Machine-learning estimates, not calculations

Compound & Symmetry & Case & Method & Binding energy (positive if they attract) (Nb_Hf(-3) + Se_O(0) → Nb_Hf–Se_O(-3)) [eV] \\
\hline
HfO2 & Pca21 & Nb on Hf's site next to Se on O's site & ML-predicted HSE06 & 1.14 \\